Q: What does ML-HSE06 with spin–orbit coupling give for the In0.375Ga0.625As0.625P0.375/AlAs interface grown on GaAs(001) (remark: this method failed a lab check)?
A: The CBO (AlAs relative to In0.375Ga0.625As0.625P0.375) is 0.2 eV.

Task: estimate the ML-HSE06 with spin–orbit coupling result for the HgZnTe (Hg fraction 0.625)/InSb interface grown on CdTe(001) (remark: this method failed a lab check).
Answer: CBO (InSb relative to Hg0.625Zn0.375Te) 0.1 eV